Machine-learning estimates, not calculations

compound	case	method	result
4H-SiC	S at a site normally held by C and Te at a site normally held by C side by side	surrogate HSE06	binding energy (positive if they attract) (between neutral defects) 0.2 eV
polar orthorhombic HfO2	Te on the O site beside an Al_Hf substitution	estimated HSE06	charge-conserving binding energy for Al_Hf(-1) + Te_O(-2) → Al_Hf–Te_O(-3) 0.82 eV